Machine-learning estimates, not calculations

According to estimated HSE06 hybrid DFT, the Zr_Hf-Be_i associate in monoclinic HfO2 in P2_1/c, monoclinic has a pair binding energy (positive = bound) for Zr_Hf[0] + Be_i[0] → (Zr_Hf–Be_i)[0] of 0.11 eV.
According to surrogate HSE06 hybrid DFT, the C_O-Re_Zr associate in monoclinic ZrO2 has a pair binding energy (positive = bound) for C_O[2-] + Re_Zr[0] → (C_O–Re_Zr)[2-] of 0.71 eV.
According to ML-predicted HSE06 hybrid DFT, the C_N-Zr_Si associate in beta-Si3N4 has a pair binding energy (positive = bound) for Fermi energy at the valence band edge of -0.3 eV.
According to ML-predicted HSE06 hybrid DFT, Be on La's site next to Nb on La's site in hexagonal La2O3 in P-3m1 has a pair binding energy (positive = bound) for Fermi energy at the conduction band edge of 0.06 eV.
At the surrogate HSE06 hybrid DFT level, Cl on O's site next to Fe on Al's site in alpha-Al2O3 in R-3c shows a pair binding energy (positive = bound) for Cl_O[-] + Fe_Al[2-] → (Cl_O–Fe_Al)[3-] of 1.24 eV.
At the estimated HSE06 hybrid DFT level, B on Si's site next to Pt on C's site in 3C-SiC in F-43m shows a pair binding energy (positive = bound) for Fermi energy at mid-gap of 2.54 eV.
At the ML-estimated HSE06 hybrid DFT level, the Ga_P-Mo_In associate in InP shows a pair binding energy (positive = bound) for Fermi energy at the conduction band edge of 1.19 eV.
According to ML-HSE06 hybrid DFT, the Cd_Zr-V_Hf associate in ordered Hf0.5Zr0.5O2 in Pc, monoclinic (ordered arrangement of the alloy atoms) has a pair binding energy (positive = bound) for Cd_Zr[0] + V_Hf[0] → (Cd_Zr–V_Hf)[0] of 1.26 eV.
According to ML-estimated HSE06 hybrid DFT, interstitial Ni next to interstitial vanadium (V, which isn't a vacancy) in rutile SnO2 in P42/mnm has a pair binding energy (positive = bound) for neutral defects of 0.84 eV.
At the ML-HSE06 hybrid DFT level, the N_Se-Zn_W associate in 2H-WSe2 in P6_3/mmc, hexagonal shows a pair binding energy (positive = bound) for Fermi energy at mid-gap of -0.26 eV.
According to ML-estimated HSE06 hybrid DFT, Al on Ga's site next to N on Ga's site in wurtzite GaN in P63mc has a pair binding energy (positive = bound) for Fermi energy at the valence band edge of 0.07 eV.
According to ML-HSE06 hybrid DFT, the Sn_Ge-F_i associate in Ge has a pair binding energy (positive = bound) for Sn_Ge[0] + F_i[-] → (Sn_Ge–F_i)[-] of -0.01 eV.
According to estimated HSE06 hybrid DFT, the C_O-P_Ge associate in quartz-type GeO2 has a pair binding energy (positive = bound) for Fermi energy at the conduction band edge of 1.83 eV.
According to estimated HSE06 hybrid DFT, the F_N-Ga_B associate in h-BN has a pair binding energy (positive = bound) for F_N[-] + Ga_B[-] → (F_N–Ga_B)[2-] of 3.16 eV.
According to ML-HSE06 hybrid DFT, the N_P-Y_Ga associate in GaP has a pair binding energy (positive = bound) for Fermi energy at mid-gap of 0.61 eV.
At the surrogate HSE06 hybrid DFT level, the Se_O-V_Si associate in alpha-quartz SiO2 in P3_221, trigonal shows a pair binding energy (positive = bound) for neutral defects of 6.75 eV.
According to estimated HSE06 hybrid DFT, the F_i-H_i associate in β-Ga2O3 has a pair binding energy (positive = bound) for Fermi energy at the conduction band edge of 0.97 eV.
According to surrogate HSE06 hybrid DFT, the Li_Si-Si_i associate in Si has a pair binding energy (positive = bound) for Li_Si[-] + Si_i[2+] → (Li_Si–Si_i)[+] of 3.98 eV.
According to estimated HSE06 hybrid DFT, Mn at an interstitial site neighboring vanadium at an interstitial site in MgO has a pair binding energy (positive = bound) for Mn_i[+] + vanadium_i[2+] → (Mn_i–vanadium_i)[3+] of -0.24 eV.
According to ML-estimated HSE06 hybrid DFT, the S_O-Sn_In associate in bixbyite In2O3 in Ia-3, cubic has a pair binding energy (positive = bound) for S_O[6+] + Sn_In[+] → (S_O–Sn_In)[7+] of -1.85 eV.
At the ML-predicted HSE06 hybrid DFT level, the Se_O-Sn_Zn associate in ZnO shows a pair binding energy (positive = bound) for Se_O[0] + Sn_Zn[2+] → (Se_O–Sn_Zn)[2+] of 0 eV.
At the ML-HSE06 hybrid DFT level, the Li_Al-N_i associate in AlN shows a pair binding energy (positive = bound) for Li_Al[0] + N_i[2+] → (Li_Al–N_i)[2+] of 3.26 eV.
According to ML-predicted HSE06 hybrid DFT, the F_As-Fe_i associate in GaAs has a pair binding energy (positive = bound) for F_As[+] + Fe_i[+] → (F_As–Fe_i)[2+] of 0.43 eV.
According to ML-HSE06 hybrid DFT, substitutional B neighboring vanadium at an interstitial site in C in Fd-3m, cubic has a pair binding energy (positive = bound) for B_C[-] + vanadium_i[2+] → (B_C–vanadium_i)[+] of 2.77 eV.
At the estimated HSE06 hybrid DFT level, the Br_O-C_i associate in zircon-type HfSiO4 shows a pair binding energy (positive = bound) for Br_O[+] + C_i[4+] → (Br_O–C_i)[5+] of -1.24 eV.
According to ML-estimated HSE06 hybrid DFT, the Sr_Ca-Li_i associate in cubic CaF2 has a pair binding energy (positive = bound) for Sr_Ca[0] + Li_i[+] → (Sr_Ca–Li_i)[+] of 0.1 eV.
According to ML-predicted HSE06 hybrid DFT, the O_Sr-Si_Sr associate in antiferrodistortive SrTiO3 has a pair binding energy (positive = bound) for Fermi energy at the conduction band edge of 0.75 eV.
At the ML-HSE06 hybrid DFT level, the Na_Zn-Zr_Zn associate in ZnSe shows a pair binding energy (positive = bound) for Fermi energy at the valence band edge of 0.78 eV.
At the surrogate HSE06 hybrid DFT level, the V_Mo-Na_i associate in 2H-MoS2 in P6_3/mmc, hexagonal shows a pair binding energy (positive = bound) for Fermi energy at the valence band edge of 0.6 eV.